At the ML-RPBE level, the (110) face of CaLa6Sc in #123 shows a C adsorption energy (RPBE) of 1.2 eV.